Task: estimate the ML-r²SCAN result for GeSi4 (space group P4/mmm).
Answer: estimated energy band gap 0.2 eV

Q: What does ML-r2SCAN+U give for Cu2 F9 Rb3 Zn1 (space group Cmcm)?
A: The estimated energy band gap is 2.2 eV.

Task: estimate the ML-r2SCAN+U result for Dy2GaBi7TeO18 (space group C222) (remark: 4f levels left out).
Answer: estimated energy band gap 2.5 eV

Task: estimate the ML-r2SCAN+rVV10 result for Ag7 As9 Bi8 (space group I-4m2).
Answer: estimated energy band gap 0.0 eV

Q: What does ML-r²SCAN give for K1 S1 Tl1 (space group Pnma)?
A: The estimated energy band gap is 1.7 eV.

Q: What does ML-r²SCAN give for Al6 La5 Nd1 O18 (space group P2_1/m) (remark: 4f levels left out)?
A: The estimated energy band gap is 4.4 eV.

Q: What does ML-r²SCAN give for Ge4 La3 Ni2 Rh2 (space group Immm)?
A: The estimated energy band gap is 0.0 eV.

Task: estimate the ML-r²SCAN result for K1 Mo2 O8 Pr1 (space group C2/m) (remark: 4f levels left out).
Answer: estimated energy band gap 4.0 eV

Task: estimate the ML-r²SCAN result for Al3 La1 Pd2 (space group P6/mmm).
Answer: estimated energy band gap 0.0 eV

Task: estimate the ML-r2SCAN+U result for Na6MgAl4SnO12 (space group C2).
Answer: estimated energy band gap 4.3 eV

Task: estimate the ML-r²SCAN result for CaPt3Si (space group I4mm).
Answer: estimated energy band gap 0.0 eV

Task: estimate the ML-optB86b-vdW result for Au1 Ge2 S6 Sc1 Se2 (space group R-3m).
Answer: estimated energy band gap 0.1 eV

Q: What does ML-r²SCAN give for Pd8 Tl1 Zn2 (space group C2/m)?
A: The estimated energy band gap is 0.0 eV.

Q: What does ML-r2SCAN+rVV10 give for C32H24N2O14Rh2 (space group P-1)?
A: The estimated energy band gap is 1.9 eV.

Task: estimate the ML-r2SCAN+rVV10 result for Co1 Cs1 P1 (space group P4/nmm).
Answer: estimated energy band gap 0.0 eV

Task: estimate the ML-optB86b-vdW result for Bi4 K1 O12 Rb3 (space group Pmna).
Answer: estimated energy band gap 0.0 eV

Q: What does ML-r²SCAN give for Ge3 La2 Lu1 Mg12 Ta2 (space group C222)?
A: The estimated energy band gap is 0.0 eV.

Task: estimate the ML-r²SCAN result for Au4 Ta3 Zn1 (space group P4/mmm).
Answer: estimated energy band gap 0.0 eV

Q: What does ML-r²SCAN give for Mg6CuAl5 (space group Cmmm)?
A: The estimated energy band gap is 0.0 eV.

Task: estimate the ML-r2SCAN+U result for LiMgPO4 (space group P1).
Answer: estimated energy band gap 5.7 eV

Q: What does ML-r²SCAN give for B1 Br1 Mg2 N2 (space group R-3m)?
A: The estimated energy band gap is 3.6 eV.

Task: estimate the ML-r²SCAN result for BaCaGeAs2 (space group Pbca).
Answer: estimated energy band gap 0.7 eV

Q: What does ML-r2SCAN+rVV10 give for YZr3VTe6Pb4 (space group P4mm)?
A: The estimated energy band gap is 0.0 eV.

Task: estimate the ML-r²SCAN result for Ni2 O3 P7 Pt3 Ti4 (space group P6_3/mmc).
Answer: estimated energy band gap 0.0 eV

Task: estimate the ML-r²SCAN result for Al1 C8 Ga6 Nb12 Si6 (space group P6_3/mmc).
Answer: estimated energy band gap 0.0 eV

Q: What does ML-r²SCAN give for Mn1 Ni1 Sb4 (space group P2/m)?
A: The estimated energy band gap is 0.0 eV.

Q: What does ML-r2SCANh give for Cd1 K4 P2 Rb2 Te1 (space group P4/mmm)?
A: The estimated energy band gap is 1.6 eV.

Q: What does ML-r²SCAN give for Ir8 Na9 O24 (space group P-1)?
A: The estimated energy band gap is 0.0 eV.

Task: estimate the ML-r2SCAN+rVV10 result for Y4ZnIn3Mo3N9 (space group Pm).
Answer: estimated energy band gap 0.0 eV

Task: estimate the ML-r²SCAN result for As1 Cs1 Se2 (space group R-3m).
Answer: estimated energy band gap 1.1 eV

Q: What does ML-r²SCAN give for Ge1 La1 N1 Sc1 (space group P4/nmm)?
A: The estimated energy band gap is 0.0 eV.

Q: What does ML-r²SCAN give for Mg6 Rh1 Se2 (space group P-62m)?
A: The estimated energy band gap is 0.0 eV.